Machine-learning estimates, not calculations

Calculations on the YGe₃ (010) [Cmcm]/FePd (101) [P4/mmm] interface with ML-r²SCAN+rVV10 yield an ideal work of separation (W_sep) of 3.1 J/m^2.

Calculations on I4/m Hf5Te4(110) on Pm-3m TlCl(100) with ML-r²SCAN+rVV10 (remark: this method failed a lab check: work of separation) yield an ideal work of separation (W_sep) of 0.34 J/m^2.

Calculations on the Co₂MnGa (100) [Fm3̄m]/TiAl (001) [P4/mmm] interface with ML-r²SCAN+rVV10 yield an ideal work of separation (W_sep) of 6.05 J/m^2.

With ML-r²SCAN+rVV10, we obtain for the Ru₂Si (001) [Pnma]/Cu₃Al (021) [Pmmn] interface an ideal work of separation (W_sep) of 3.89 J/m^2.

With ML-r²SCAN+rVV10, we obtain for the Ce (001)/CrB-type VB (101) interface (remark: this method has passed no lab check, and failed one on pairs that react) a separation work of 3.46 J/m^2.

Calculations on Pm-3m LaZn(110) on F-43m YPtSb(110) with ML-r²SCAN+rVV10 (remark: this method failed a lab check: work of separation) yield an ideal work of separation (W_sep) of 2.06 J/m^2.

With ML-r²SCAN+rVV10, we obtain for the GaP (111)B [F4̄3m]/CdBr₂ (0001) [P6₃mc] [4H polytype] interface an ideal work of separation (W_sep) of 0.23 J/m^2.

With ML-r²SCAN+rVV10, we obtain for Ni(111) on Ta-ended Ta2N(0001) (ε-Fe2N structure) (remark: this method has passed no lab check, and failed one on pairs that react) a separation work of 5.64 J/m^2.